Calculated results with some random noise added

approximate HSE06 run on monoclinic HfO2 in P21/c, La on Hf's site next to Y on Hf's site (remark: the host may rearrange around La_Hf–Y_Hf(+1); a lower state of La_Hf–Y_Hf(+1) may be missing; the host may rearrange around La_Hf–Y_Hf(0)) finished: (1+/0) donor level above the valence band = -0.07 eV
approximate HSE06 run on GaN, In substituting for Ga adjacent to F substituting for N finished: E_bind (F_N⁰ + In_Ga⁰ ⇌ (F_N–In_Ga)⁰, isolated defects minus complex) = 0.96 eV
approximate HSE06 run on HfZrO4 in Pc, Ga on Hf's site next to Si on Hf's site, an ordered alloy (remark: the host may rearrange around Ga_Hf–Si_Hf(+1); the host may rearrange around Ga_Hf–Si_Hf(+2)) finished: (2+/1+) double donor level above the valence band = 0.34 eV
approximate HSE06 run on Si, C interstitial adjacent to a substitutional P impurity finished: E_bind (P_Si¹⁺ + C_i¹⁻ + e⁻ ⇌ (P_Si–C_i)¹⁻, isolated defects minus complex) = 2.09 eV